Estimated by a model fitted to DFT

Calculations on a Si-for-Al substitution complexed with a Ni interstitial defect in wurtzite AlN (P6<sub>3</sub>mc) with surrogate HSE06 yield a pairing energy (Si<sub>Al</sub><sup>•</sup> + Ni<sub>i</sub><sup>•</sup> ⇌ (Si<sub>Al</sub>-Ni<sub>i</sub>)<sup>••</sup>, positive if bound) of -0.61 eV.